Machine-learning estimates, not calculations

Sr3GeO(100) with a RhTe(10-10) overlayer / ML-predicted r2SCAN+rVV10 (remark: this method failed a lab check: work of separation) / work of separation: 1.3 J m-2
Pd4Se(110) with an Yb(100) overlayer / ML-predicted r2SCAN+rVV10 / work of separation: 3.47 J m-2
Ca(111)/W2C(101) (ζ-Fe2N structure) interface / ML-predicted r2SCAN+rVV10 (remark: this method has passed no lab check, and failed one on pairs that react) / work of separation: 2.48 J m-2
Pmmn Cu3Sn(100) on R-3m Ge4As2Te7(0001) / ML-predicted r2SCAN+rVV10 (remark: this method failed a lab check: work of separation) / work of separation: 0.68 J m-2
P-6m2 WC(11-20) on R-3c Ti2O3(0001) / ML-predicted r2SCAN+rVV10 / work of separation: 3.03 J m-2
NiB(111) with a Sb(0001) overlayer / ML-predicted r2SCAN+rVV10 / work of separation: 1 J m-2
HfSi(001) with a Ti2O(0001) overlayer / ML-predicted r2SCAN+rVV10 / work of separation: 3.93 J m-2
Ta2Se(001) with a SrMg(100) overlayer / ML-predicted r2SCAN+rVV10 / work of separation: 1.01 J m-2
Cs2Se3(110) with a PbSb2O6(10-11) overlayer / ML-predicted r2SCAN+rVV10 / work of separation: 0.6 J m-2
Ag2SeO4(001) with a Cu3Ge(100) overlayer / ML-predicted r2SCAN+rVV10 (remark: this method failed a lab check: work of separation) / work of separation: 1.19 J m-2
HfSiO4(101) with an YIr2(111) overlayer / ML-predicted r2SCAN+rVV10 (remark: this method failed a lab check: work of separation) / work of separation: 2.13 J m-2
Si2CN4(100) with a SrTe(100) overlayer / ML-predicted r2SCAN+rVV10 / work of separation: 0.72 J m-2